Rough figures, taken from calculations and perturbed at random

Formula, Symmetry, Case, Method, Activation energy for migration (in all three dimensions) [eV]
AlAs, F-43m, "+1 state of K_int, zinc-blende", approximate HSE06, 1.53